Surrogate-model predictions for possibly hypothetical materials

(10-10) Ca5As2I4 surface (space group P31m)
functional: ML-r²SCAN+rVV10
surface energy σ: 0.51 J/m²

Zn16Fe15BiSb31Po (space group P1)
functional: ML-HSEsol
estimated band gap: 0.17 eV

P6/mmm HfB2(11-20) on P21/c SrBiO3(10-1)
functional: ML-r²SCAN+rVV10
remark: this method failed a lab check
W_sep: 4.01 J/m²

LaSn3/AlP(001) contact
functional: ML-DFT (r2SCAN)
specific interfacial energy: 0.39 J/m²

LaIr5 on AlSb(001)
functional: ML-r²SCAN with HSE06 band edges
remark: this method failed a lab check
φ_Bn: 0.80 eV

Hf3ZrV2Sb2As6Pd8 (space group P4mm)
functional: ML-DFT (r2SCAN)
ω_p: 2.31 eV

(1-12) Cr2Mo3Ru3 surface (space group P-1)
functional: ML-DFT (PBEsol)
work function φ: 4.74 eV

interface of GaAs with In0.1875Al0.5625Ga0.25As on a (001) Al0.375Ga0.625As substrate
functional: ML-HSE06 + spin-orbit coupling
remark: this method failed a lab check
conduction band lineup (In0.1875Al0.5625Ga0.25As measured from GaAs): 0.29 eV

Sr4SBr6 (space group P42/nmc)
functional: ML-hybrid DFT (HSE06)
estimated band gap: 4.88 eV

gold (Au) (space group R-3m), single scandium impurity atom
functional: ML-r²SCAN+rVV10
solution energy relative to the elemental solute: -2.34 eV

SnPoGe2Se2 (space group R3m), (0001) surface, from the bulk band edges
functional: ML-hybrid DFT (HSE06)
E_vac − E_VBM: 4.28 eV

V2NiRuSn2 (space group I-42d), v_Ru, in the growth that favours it most
functional: ML-r²SCAN with HSE06 band edges
remark: further charges may be stable
formation energy (E_F = E_g/2): 1.44 eV